ML estimates for known or invented materials.

| compound | symmetry | method | result |
|---|---|---|---|
| CsBeAsO<sub>4</sub> | P4/n | ML-r2SCAN+SOC | r2SCAN-calculated gap including spin-orbit effects 4.98 eV |
| C<sub>30</sub>F<sub>18</sub>N<sub>4</sub> | P-1 | ML-r2SCAN+SOC | r2SCAN-calculated gap including spin-orbit effects 1.18 eV |
| PrGd<sub>5</sub>Sb<sub>2</sub>P<sub>22</sub> | C2/m | ML-r2SCAN+rVV10 | cohesive energy 4.40 eV per atom |
| Mg<sub>2</sub>Zr<sub>2</sub>NiPtZn<sub>2</sub> | Pmmm | ML-r²SCAN | Debye characteristic temperature 319 K |